# Approximate values from a learned model

1. Ba5Hf2S11 (P-1), (001) surface: ML-r2SCAN meta-GGA estimated surface band gap 1.59 eV
2. Hf2SO6 (P-1), (01-1) surface: ML-r2SCAN+U estimated surface band gap 3.84 eV
3. SrCP2 (#166), (11-20) surface: ML-r2SCAN meta-GGA estimated surface band gap 1.74 eV
4. Ba20In3Cu6H15C3N10 (P-1), (010) surface: ML-r2SCAN+rVV10 estimated surface band gap 0.67 eV
5. PdTc7CaF41 (#15), (100) surface: ML-r2SCAN+rVV10 estimated surface band gap 0.68 eV
6. AgSbSe2 (#148), (10-11) surface: ML-r2SCAN meta-GGA estimated surface band gap 0.82 eV
7. Nd4N2S3 (C2/c), (101) surface: ML-r2SCAN+rVV10 (remark: 4f levels left out) estimated surface band gap 1.72 eV
8. Mg4SbAsS (#1), (-111) surface: ML-r2SCAN meta-GGA estimated surface band gap 1.30 eV
9. RhBaTeO6 (#149), (0001) surface: ML-r2SCAN meta-GGA estimated surface band gap 0.39 eV
10. MgO2 (#29), (110) surface: ML-r2SCAN+U estimated surface band gap 3.22 eV
11. BaSrIn4S4 (P21/m), (10-1) surface: ML-r2SCAN+rVV10 estimated surface band gap 1.12 eV
12. IrGd2O6 (#13), (010) surface: ML-r2SCAN meta-GGA estimated surface band gap 0.52 eV
13. HfZnO3 (#148), (10-14) surface: ML-r2SCAN meta-GGA estimated surface band gap 3.80 eV
14. PoO2 (#60), (001) surface: ML-r2SCAN meta-GGA estimated surface band gap 2.36 eV
15. FeCoSi2O6 (#15), (001) surface: ML-r2SCAN+U estimated surface band gap 2.10 eV
16. LiNa2KGe3As4 (#2), (001) surface: ML-r2SCAN+rVV10 estimated surface band gap 1.04 eV
17. CNSF5 (#62), (010) surface: ML-r2SCAN meta-GGA estimated surface band gap 5.98 eV
18. FeAlO5As (#14), (001) surface: ML-r2SCAN+U estimated surface band gap 1.99 eV
19. gadolinium orthoferrite (FeGdO3), (100) surface: ML-r2SCAN+U estimated surface band gap 2.42 eV
20. NbAgCs2S4 (#70), (010) surface: ML-r2SCAN+rVV10 estimated surface band gap 2.11 eV
21. Bi2FeS4 (#62), (102) surface: ML-r2SCAN meta-GGA estimated surface band gap 0.27 eV
22. ZnCaSi2O6 (#15), (11-1) surface: ML-r2SCAN meta-GGA estimated surface band gap 4.28 eV
23. GaInAg2Te3Se (#1), (11-1) surface: ML-r2SCAN meta-GGA estimated surface band gap 0.67 eV
24. WRb2O4 (#12), (20-1) surface: ML-r2SCAN meta-GGA estimated surface band gap 5.03 eV